# Properties predicted by machine learning for real and hypothetical materials

Calculations on the point defect H_i in NaW2O5(AsO4) (P2_12_12_1) with ML-HSE06 hybrid DFT (remark: further charges may be stable) yield a transition level above valence band (+1/0) of 3.1 eV.
Calculations on Tb on Ag's site in Ag3NbS4 (P-43m) with ML-HSE06 hybrid DFT (remark: further charges may be stable; 4f levels left out) yield a transition level above valence band (+1/0) of 1.2 eV.
Calculations on the point defect Sn_Zn in Li2ZnSnS4 (I-42m) with ML-HSE06 hybrid DFT (remark: further charges may be stable) yield a transition level above valence band (+1/0) of 1.7 eV.
With ML-r²SCAN with HSE06 band edges, we obtain for P on Al's site in GaAlP2 (P-4m2) (remark: further charges may be stable) a transition level above valence band (+1/0) of 1.5 eV.
With ML-DD-RSH-CAM, we obtain for the point defect H_i in V3SBr7 (P3m1) (remark: further charges may be stable) a transition level above valence band (+1/0) of 1.2 eV.
With ML-HSE06 hybrid DFT, we obtain for the point defect As_Ge in YGe6Bi3O18 (P2_1) (remark: further charges may be stable) a transition level above valence band (+1/0) of 3.1 eV.
Calculations on C on N's site in Hf2ON2 (Cmc21) with ML-r²SCAN with HSE06 band edges (remark: further charges may be stable) yield a transition level above valence band (+1/0) of 0.7 eV.
With ML-DD-RSH-CAM, we obtain for the point defect Sn_Al in Al4CdTe5P4S8 (C2/c) (remark: further charges may be stable) a transition level above valence band (+1/0) of 0.8 eV.
With ML-HSE06 hybrid DFT, we obtain for the point defect I_Se in YPSe3Te (P-1) (remark: further charges may be stable) a transition level above valence band (+1/0) of 1.0 eV.
With ML-r²SCAN+rVV10 with HSE06 band edges, we obtain for O vacancy in Ge4SeO3 (Pmn21) (remark: further charges may be stable) a transition level above valence band (+1/0) of 0.3 eV.
Calculations on the point defect P_S in CsInS2 (R-3m) with ML-r²SCAN+rVV10 with HSE06 band edges (remark: further charges may be stable) yield a transition level above valence band (+1/0) of 1.0 eV.
Calculations on the point defect V_O in Cs3BiO (P3_1) with ML-DD-RSH-CAM (remark: further charges may be stable) yield a transition level above valence band (+1/0) of 1.2 eV.
Calculations on the point defect Hg_Cu in Cu2HgPS4 (I-42m) with ML-r²SCAN with HSE06 band edges (remark: further charges may be stable) yield a transition level above valence band (+1/0) of 1.5 eV.
With ML-HSE06 hybrid DFT, we obtain for the point defect Sr_Hg in HgBeS2 (Pna2_1) (remark: further charges may be stable) a transition level above valence band (+1/0) of 0.1 eV.
With ML-r²SCAN with HSE06 band edges, we obtain for the point defect Br_O in SrH2P2O7 (C2/c) (remark: further charges may be stable) a transition level above valence band (+1/0) of 4.5 eV.
With ML-r²SCAN with HSE06 band edges, we obtain for the point defect H_i in Ba6SnNb4O18 (R-3m) (remark: further charges may be stable) a transition level above valence band (+1/0) of 4.0 eV.
Calculations on the point defect Sm_Ba in BaAl4O7 (Pnma) with ML-r²SCAN with HSE06 band edges (remark: further charges may be stable; 4f levels left out) yield a transition level above valence band (+1/0) of 5.2 eV.
With ML-r²SCAN+rVV10 with HSE06 band edges, we obtain for As on Ga's site in GaAs (P1) (remark: further charges may be stable) a transition level above valence band (+1/0) of 0.7 eV.
With ML-r²SCAN+rVV10 with HSE06 band edges, we obtain for Na vacancy in KNaSi2O5 (P21/c) (remark: further charges may be stable) a transition level above valence band (+1/0) of 0.5 eV.
Calculations on S vacancy in ReTcSe2S2 (P-1) with ML-r²SCAN+rVV10 with HSE06 band edges (remark: further charges may be stable) yield a transition level above valence band (+1/0) of 0.3 eV.
With ML-DD-RSH-CAM, we obtain for the point defect V_N in Zn3CoTaN4 (P1) (remark: further charges may be stable) a transition level above valence band (+1/0) of 1.4 eV.
Calculations on the point defect As_Ge in Ge3SSe2 (P3m1) with ML-HSE06 hybrid DFT (remark: further charges may be stable) yield a transition level above valence band (+1/0) of 0.6 eV.
Calculations on the point defect Te_Br in Mg2BrCl3 (R-3m) with ML-HSE06 hybrid DFT (remark: further charges may be stable) yield a transition level above valence band (+1/0) of 1.7 eV.
Calculations on the point defect Sb_Ga in Ga4AlSb5 (R3m) with ML-r²SCAN with HSE06 band edges (remark: further charges may be stable) yield a transition level above valence band (+1/0) of 0.8 eV.
With ML-DD-RSH-CAM, we obtain for the point defect Ho_Ca in CaFe2O4-type CaCo2O4 (remark: further charges may be stable; 4f levels left out) a transition level above valence band (+1/0) of 2.8 eV.
With ML-HSE06 hybrid DFT, we obtain for the point defect In_Li in Li4UO5 (I4/m) (remark: further charges may be stable) a transition level above valence band (+1/0) of 3.0 eV.
Calculations on the point defect W_Sb in CaSb2O6 (calcium metaantimonate) (P-31m) with ML-DD-RSH-CAM (remark: further charges may be stable) yield a transition level above valence band (+1/0) of 4.7 eV.
Calculations on Bi on Ge's site in Sr2Ge (Pnma) with ML-DD-RSH-CAM (remark: further charges may be stable) yield a transition level above valence band (+1/0) of 0.7 eV.
Calculations on the point defect Os_H in C8H7IO (Cc) with ML-DD-RSH-CAM (remark: further charges may be stable) yield a transition level above valence band (+1/0) of 2.1 eV.
Calculations on the point defect Rb_Sb in Rb3Sb (rubidium antimonide) (P6_3/mmc) with ML-r²SCAN+rVV10 with HSE06 band edges (remark: further charges may be stable) yield a transition level above valence band (+1/0) of 0.5 eV.
With ML-r²SCAN with HSE06 band edges, we obtain for the point defect Mg_Lu in BaLu2O4 (Pnma) (remark: further charges may be stable) a transition level above valence band (+1/0) of 0.6 eV.
Calculations on the point defect Al_Mg in MgSeO4 (magnesium selenate) (Cmcm) with ML-r²SCAN with HSE06 band edges (remark: further charges may be stable) yield a transition level above valence band (+1/0) of 3.9 eV.